These calculated values have been blurred a little, so none is exact.

Density functional theory with approximate HSE06 puts the metastable (2−/−) thermodynamic transition level below the conduction band edge for a nearest-neighbor Mg_Sc–Zr_Sc pair in cubic Sc₂O₃ (Ia3̄) at about 0.8 eV.
The metastable donor ionization energy (0/+) obtained with approximate HSE06 for a nearest-neighbor v_O–Hᵢ pair in m-HfO₂ (remark: the atom fills the vacancy) is about 0.5 eV.
The approximate HSE06 prediction for the metastable donor ionization energy (0/+) of a nearest-neighbor C_O–Ti_Hf pair in polar orthorhombic HfO₂ (Pca2₁) is about 2.9 eV.
The entry for F on O's site next to La on Zr's site in ZrSiO4 (I41/amd) (remark: F_O–La_Zr(-2) has rearranged away from the named sites; the host may rearrange around F_O–La_Zr(-2)) records the approximate HSE06 metastable (2−/−) thermodynamic transition level below the conduction band edge as about 1.20 eV.
Density functional theory with approximate HSE06 puts the metastable (3+/4+) thermodynamic transition level below the conduction band edge for a nearest-neighbor N_O–v_O pair in zircon-type HfSiO₄ at about 7.0 eV.
Applied to a vacancy of O next to a vacancy of O in wurtzite ZnO (P63mc), approximate HSE06 gives the metastable (+/2+) thermodynamic transition level below the conduction band edge as about 0.43 eV.
System: a nearest-neighbor B_Be–Hᵢ pair in wurtzite BeO; functional: approximate HSE06; metastable (+/2+) thermodynamic transition level below the conduction band edge: about 4.08 eV.
The entry for a nearest-neighbor Zn_Ga–v_As pair in zinc-blende GaAs records the approximate HSE06 metastable (−/0) thermodynamic transition level below the conduction band edge as about -0.1 eV.
